| crystal | symmetry | system | theory | remark | result |
|---|---|---|---|---|---|
| AlF3(01−12)–V(110) interface | - | - | ML-r²SCAN+rVV10 | this method failed a lab check | W_sep 1.10 J m-2 |
| GaB3O6 | Cc | - | ML-r²SCANh | without LO-TO splitting | maximum zone-center phonon frequency (no LO-TO splitting) 1533 cm⁻¹ |
| BNbO4 | I41md | V(O)^×, at the O-rich extreme | ML-HSE06 | - | formation energy E_f 4.88 eV |
| ZnMgCaAs2 | P3m1 | - | ML-r2SCAN | - | estimated bandgap energy 1.28 eV |
| CrLiRb2S4 | Fddd | (011) face | ML-RPBE | - | Ead of O using RPBE 1.49 eV |
| BaAs2O6 | P21/c | (10-1) surface, from the bulk band edges | ML-r2SCAN | - | ionisation energy 7.34 eV |
| Ag3Ni4Cr2Eu6 | Cmmm | - | ML-r2SCAN | - | E_form -0.12 eV atom⁻¹ |
| In2Ba4Te2Se5 | P4/mbm | Pb(In), at the allowed chemical potentials that minimize its formation energy | ML-r²SCAN+rVV10 with HSE06 band edges | further charges may be stable | formation energy with the Fermi level at midgap 0.42 eV |